Estimates, from a fitted model

ML-estimated Debye temperature [K]
Zr0.96C0.04 (zirconium carbide), 279
Mn0.1Ba0.9Fe2S2.76Se0.2, 249
SnCu2BaTe2S2, 216
intermetallic Ce(Bi3Ru)4, 171
Ba3Al2I3 (barium aluminum iodide), 143
Ni2Hf2Nd2Sr2O11 (P4/mmm), 424
Ba2Pt3S8 (barium platinum sulfide), 194
Mg3AlN, 555